Properties predicted by machine learning (not first-principles results)

formula	space group	functional	elastic constant (C13) [GPa]
N5 O4 Rb1 Si3	No. 14	ML-r²SCAN	17
WLa4	I4/m	ML-r²SCAN	22